Estimated by a model fitted to DFT

monoclinic HfO2 in P21/c, first-neighbour pair formed by B on the Hf sublattice and Mg on the Hf sublattice; ML-estimated HSE06; binding energy (positive if they attract) (between neutral defects): 1.37 eV
alpha-quartz SiO2 in P3221, nearest-neighbour configuration of one S atom in place of a host O atom and substitutional F on the O site; ML-HSE06; neutral binding energy: 0.53 eV